# Approximate values from a learned model for real and hypothetical materials (not simulated directly)

We ran ML-RPBE on the (010) surface of Y3Pt2Ge3 [Cmcm] and found that its adsorption energy of atomic hydrogen at the GGA-RPBE level is -0.10 eV.

We ran ML-DFT-r2SCAN on the (110) surface of Sc2Mn3Cr21B6C2 [P4mm] and found that its r2SCAN-calculated adsorption energy E_ads for NH₂ is -1.61 eV.

When the (10-14) surface of rhombohedral Y₂Mn₃Ga [R-3m, No. 166] is calculated with ML-BEEF-vdW, on RPBE's structures, the BEEF-vdW hydrogen adsorption energy E_ads is -0.70 eV.

When the (20-1) surface of monoclinic SrLa₈Ir₅ [C2/m, No. 12] is calculated with ML-RPBE, the OH adsorption energy (RPBE) is -1.87 eV.

We ran an ML model of the study of adsorption in HSE06+D4 (starting from r²SCAN's structures) on the (001) surface of tetragonal Pd₂TiSn [I4/mmm, No. 139] and found that its ΔE_ads(CO) at the HSE06-D4 level is -1.24 eV.

When the (110) surface of monoclinic Sc₂MoO₅ [C2/c, No. 15] is calculated with an ML model of the study of adsorption in HSE06 (starting from r²SCAN's structures), the adsorption energy E_ads of OH calculated with the HSE06 hybrid functional is -0.95 eV.

When the (100) surface of Y2Hf15GeS25 [Cmmm] is calculated with ML-RPBE, the adsorption energy of atomic oxygen at the GGA-RPBE level is -0.91 eV.

When the (01-18) surface of rhombohedral Mg₂Pt₃Al₂ [R-3m, No. 166] is calculated with an ML model of the study of adsorption in HSE06 (starting from r²SCAN's structures), the adsorption energy E_ads of COOH calculated with the HSE06 hybrid functional is -1.37 eV.